Learned estimates of DFT results for materials that may not exist (not simulated directly)

We ran ML-DFT-r2SCAN on Cr5Al2C3 (space group No. 194) and found that its plasma energy ħω_p is 2.24 eV.

We ran ML-r2SCAN+rVV10 on cubic GaP (110) covered by B1 LaBi (100) (remark: this method failed a lab check) and found that its work of separation W_sep is 0.64 J m-2.

When Hg3(SO4)S2 (space group No. 36) is calculated with ML-r2SCAN and r2SCAN+rVV10, the ε_inf is 4.91.

When Rb2Pd3S4 (space group No. 70) is calculated with ML-DFT-r2SCAN, the m_e* is 1.32 m0.

We ran ML-r2SCAN, without spin-orbit coupling, averaged at 300 K, over all directions on SrDyCo2BO9 (space group No. 162) and found that its average effective mass of holes is 4.4 m0.

We ran ML-r2SCAN+rVV10 on TlGe (space group No. 12) and found that its bulk modulus is 31.9 GPa.

We ran ML-DFT-r2SCAN on La4Cu3Ag (space group No. 25) and found that its bulk modulus is 50.2 GPa.

When ZrIrAl (100) (space group No. 63) is calculated with ML-DFT (LDA), the work function φ is 4.40 eV.

When Fm-3m NaCl(100) on R-3m CuAlO2(01-12) is calculated with ML-r2SCAN+rVV10 (remark: this method failed a lab check), the work of separation W_sep is 0.39 J m-2.

When Sc(0001) on LaOBr(001) (matlockite structure) is calculated with ML-r2SCAN+rVV10 with HSE06 band edges, the φ_Bn is 0.77 eV.

We ran ML-DFT-r2SCAN on SrZrInGa3Ir4 (space group No. 166) and found that its shear modulus of elasticity is 53 GPa.

We ran ML-DFT-r2SCAN on CaFe2Ni5MoIr3 (space group R3) and found that its plasma energy ħω_p is 2.29 eV.